{"compound": "Ba₃Ge₂Sn₄", "space_group": "C2/m", "method": "ML-r2SCAN meta-GGA", "average volume per atom [Å^3/atom]": 33.7}
{"compound": "Cu3Hg", "space_group": "Fm-3m", "method": "ML-r2SCAN meta-GGA", "longitudinal wave speed cL [km s⁻¹]": 3.59}
{"compound": "MgScNdTiO₆", "space_group": "P1̄", "method": "ML-r2SCAN meta-GGA", "average volume per atom [Å^3/atom]": 11.4}
{"compound": "Zr2AlN", "space_group": "R3m", "method": "ML-r2SCAN meta-GGA", "density of states at the Fermi energy [per eV per atom]": 0.363}
{"compound": "Rb4SiS4", "space_group": "P21/c", "method": "ML-r²SCAN+rVV10", "B [GPa]": 21}
{"compound": "Ta₄V₄SnGeS₂₂", "space_group": "R32", "method": "ML-r2SCAN meta-GGA", "valence-band density-of-states effective mass [m_e]": 4.5}
{"compound": "NbBiO₄", "space_group": "P2/c", "method": "ML-DD-r²SCANH with spin-orbit coupling", "smallest vertical gap relative to the band gap Eg, both from DD-r2SCANH [eV]": 0.124}
{"compound": "Cr(110) coating on β-silicon nitride-type Si₃N₄(0001)", "method": "ML-r²SCAN+rVV10", "interfacial distance [angstrom]": 1.58}
{"compound": "R-3m RbLuS2(10-11) on R-3m B6As(01-12)", "method": "ML-r²SCAN+rVV10 with HSE06 band edges", "conduction band lineup (RbLuS₂ measured from B₆As) [eV]": -0.68}
{"compound": "CrMoFe2", "space_group": "I-42m", "method": "ML-r2SCAN meta-GGA", "lowest plasmon energy [eV]": 11.5}
{"compound": "Sr₂AlCu₆Rh₃", "space_group": "P3m1", "method": "ML-r2SCAN meta-GGA", "lowest plasmon energy [eV]": 9.0}
{"compound": "SrPdTeO₆", "space_group": "P312", "method": "ML-HSE06 hybrid DFT", "linear birefringence": 0.470}